In contrast, Rb3WO3N has an ML-estimated enthalpy of formation from the elements of -1.8 eV/at..
In contrast, Mn7GeO12 has an ML-estimated enthalpy of formation from the elements of -2.0 eV/at..